Machine-learning estimates, not calculations

ML-predicted r²SCAN+rVV10 gives the tetragonal Ta₂Ni (211)/cubic GaP (100) interface (remark: this method failed a lab check: work of separation) a separation work of 3.6 J/m^2.

ML-predicted r²SCAN+rVV10 gives the orthorhombic Mo₂C (111)/tetragonal TaO₂ (110) interface a separation work of 2.4 J/m^2.

ML-predicted r²SCAN+rVV10 predicts that K (110) on a Zr-terminated aluminium diboride-type ZrB₂ (0001) substrate (remark: this method has passed no lab check, and failed one on pairs that react) has an ideal work of separation (W_sep) of 1.3 J/m^2.

ML-predicted r²SCAN+rVV10 gives the TaN (11-20) [P-6m2]/orthorhombic VB (010) interface a separation work of 5.2 J/m^2.